Rough figures, taken from calculations and perturbed at random

Formula, Symmetry, Case, Functional, E_bind for Si(Hf)[0] + Si(Hf)[0] ⇌ (Si(Hf)–Si(Hf))[0] (isolated defects minus complex) [eV]
HfO2, Pca21, Si on Hf's site next to Si on Hf's site, approximate HSE06, 1.04